Machine-learning estimates, not calculations

We ran ML-estimated r2SCAN+rVV10 on W(100) [Im-3m]/BaAg2(011) [Imma] and found that its work of separation is 2.3 J/m².
We ran ML-estimated r2SCAN+rVV10 on Pm-3m ScAl3(100) on P-421c Pd4Se(110) and found that its work of separation is 4.9 J/m².
We ran ML-estimated r2SCAN+rVV10 on Nb3B2(100) [P4/mbm]/InGaSb2(100) [P-4m2] [zincblende (110)] (remark: this method failed a lab check: work of separation) and found that its work of separation is 2.6 J/m².
We ran ML-estimated r2SCAN+rVV10 on C(110) [Fd-3m]/K2Se3(100) [Cmc21] and found that its work of separation is 1.3 J/m².
We ran ML-estimated r2SCAN+rVV10 on KYS2(0001) [R-3m]/TbN(100) [Fm-3m] and found that its work of separation is 0.2 J/m².
When AuZn(110) [Pm-3m]/MgBe2N2(10-11) [P-3m1] is calculated with ML-estimated r2SCAN+rVV10 (remark: this method failed a lab check: work of separation), the work of separation is 0.9 J/m².
When CuS2(110) [Pa-3]/Al2O3(01-12) [R-3c] is calculated with ML-estimated r2SCAN+rVV10 (remark: this method failed a lab check: work of separation), the work of separation is 0.6 J/m².
When Pt2Si(112) [I4/mmm]/BiO2(100) [C2/c] is calculated with ML-estimated r2SCAN+rVV10 (remark: this method failed a lab check: work of separation), the work of separation is 1.5 J/m².
When AuSn4(010) [Ccce]/Al2O3(100) [C2/m] is calculated with ML-estimated r2SCAN+rVV10 (remark: this method failed a lab check: work of separation), the work of separation is 0.3 J/m².
We ran ML-estimated r2SCAN+rVV10 on CoAl(100) [Pm-3m]/PbO(100) [Pbcm] (remark: this method failed a lab check: work of separation) and found that its work of separation is 1.5 J/m².
When GdInO3(10-10) [P63cm]/CaS(100) [Fm-3m] is calculated with ML-estimated r2SCAN+rVV10, the work of separation is 0.8 J/m².
We ran ML-estimated r2SCAN+rVV10 on TiIr3(110) [Pm-3m]/Mo3Ga(110) [Pm-3n] and found that its work of separation is 6.4 J/m².
When Ca(111) on top of OsO2(101) is calculated with ML-estimated r2SCAN+rVV10 (remark: this method has passed no lab check, and failed one on pairs that react), the work of separation is 3.1 J/m².
When FePt(100) [P4/mmm]/RhSi(111) [P213] is calculated with ML-estimated r2SCAN+rVV10, the work of separation is 3.7 J/m².
When Si(100) [Fd-3m]/LaSeF(10-10) [P63/mmc] is calculated with ML-estimated r2SCAN+rVV10, the work of separation is 0.8 J/m².
When Cmcm TaB(010) on I4/mmm Pt2Si(112) is calculated with ML-estimated r2SCAN+rVV10, the work of separation is 4.4 J/m².